Neural-network predictions for real and hypothetical materials

When amorphous Si57Zr28Ca15 oxide is calculated with ML-r2SCAN+rVV10 (remark: a learned potential made the glass), the density is 3.3 g/cm³. When amorphous W31Ta39N23Co7 is calculated with ML-r²SCAN (remark: a learned potential made the glass), the density is 15.7 g/cm³.